Rough figures, taken from calculations and perturbed at random

## bixbyite In2O3, 1NN complex of the Ti-on-In substitution with a single O interstitial
approximate HSE06 results
defect-pair binding energy for Ti_In(+1) + O_i(0) → Ti_In–O_i(+1): 0.35 eV